Estimates for ideal, clean interfaces

CaO(100)/Ba2BiSbO6(11-20) interface; surrogate r²SCAN+rVV10; work of separation (WoS): 0.82 J/m^2
ZrN(100)/Sr2Ru3O10(100) interface; surrogate r²SCAN+rVV10; work of separation (WoS): 3.06 J/m^2
LaMg(110)/HfSi(001) interface; surrogate r²SCAN+rVV10; work of separation (WoS): 2.21 J/m^2
Sc(0001) bonded to HfO2(001) (tetragonal zirconia structure); surrogate r²SCAN+rVV10 (remark: this method failed a lab check: a work of adhesion's change between two substrates); interfacial cleavage energy: 2.47 J/m^2
hexagonal NbN(10-11)/Ni3S2(10-11) interface; surrogate r²SCAN+rVV10; work of separation (WoS): 3.07 J/m^2
ZnSb2O6(100)/SnTe(100) interface; surrogate r²SCAN+rVV10; work of separation (WoS): 0.86 J/m^2
F-43m AlP(110) on I41/amd BaCu2O2(001); surrogate r²SCAN+rVV10; work of separation (WoS): 1.57 J/m^2
InI(111)/Na2O(111) interface; surrogate r²SCAN+rVV10; work of separation (WoS): 0.45 J/m^2